Compound & Functional & Remark & Static dielectric constant \\
\hline
amorphous Si74Zn21B5 oxide & ML-r2SCAN & a learned potential made the glass & 4.9 \\
amorphous Ge13Te58Se29 & ML-r2SCAN & a learned potential made the glass & 22 \\
Ge/Bi-doped Ta$_{2}$O$_{5}$ glass (10 cation % Ge and 4 cation % Bi) & ML-r2SCAN & a learned potential made the glass & 18 \\
magnesium-phosphorus-selenium-sulfur glass (36 at.% Mg, 38 at.% P, 23 at.% Se and 3 at.% S) & ML-r2SCAN & a learned potential made the glass & 11 \\
amorphous Ir72Al28 oxide & ML-r2SCAN & a learned potential made the glass & 12 \\
Zr-Sc-O glass (cation ratio Zr:Sc = 75:25) & ML-r2SCAN & a learned potential made the glass & 23 \\
Ta-Nb-Zr-Si-O glass (cation ratio Ta:Nb:Zr:Si = 36:33:17:14) & ML-r2SCAN & a learned potential made the glass & 17 \\
amorphous Ti75Y25 oxide & ML-r2SCAN & a learned potential made the glass & 28 \\
amorphous Ba96H4 at 2.312 g/cm³ & ML-r2SCAN & a learned potential made the glass & 15 \\
Si-Zr-La-O glass (cation ratio Si:Zr:La = 45:39:16) & ML-r2SCAN & a learned potential made the glass & 13 \\
amorphous Hf73Si15Sr12 oxide & ML-r2SCAN & a learned potential made the glass & 15 \\
germanium-silicon-phosphorus-tellurium glass (37 at.% Ge, 7 at.% Si, 13 at.% P and 43 at.% Te) & ML-r2SCAN & a learned potential made the glass & 26 \\
Si-Ga-O glass (cation ratio Si:Ga = 75:25) & ML-r2SCAN & a learned potential made the glass & 4.8 \\
In-Ga-Sn-Al-O glass (cation ratio In:Ga:Sn:Al = 59:16:13:12) & ML-r2SCAN & a learned potential made the glass & 15 \\
amorphous Zr74Ga19Sr7 oxynitride with 8% N & ML-r2SCAN & a learned potential made the glass & 21 \\
Si-In-O glass (cation ratio Si:In = 58:42) & ML-r2SCAN & a learned potential made the glass & 8 \\